Machine-learning estimates, not calculations

formula; functional; remark; work of separation [J/m2]
Im-3m Nb(110) on P63/mmc Hf2S(10-12); ML-estimated r2SCAN+rVV10; -; 3.53
Pm-3m TmMg (100) covered by Fd-3m YPt2 (100); ML-estimated r2SCAN+rVV10; -; 3.75
Os (0001)/TiSi2 (010) (C49 type); ML-estimated r2SCAN+rVV10; this method has passed no lab check, and failed one on pairs that react; 4.54
Cmcm ScSi (010) covered by Fd-3m PrPt2 (110); ML-estimated r2SCAN+rVV10; -; 3.16
P2_1/c LaTaO4 (100) covered by P-4m2 AlGaAs2 (100) [zincblende (110)]; ML-estimated r2SCAN+rVV10; -; 1.25
I-42d CuGaTe2 (110) covered by Pnma LaLuO3 (001); ML-estimated r2SCAN+rVV10; -; 1.19
F-43m HoAuSn(110) on P-31m CdAs2O6(10-10); ML-estimated r2SCAN+rVV10; -; 3.01
Pm-3m FeRh (100) covered by I4/mcm Mo2B (211); ML-estimated r2SCAN+rVV10; -; 4.69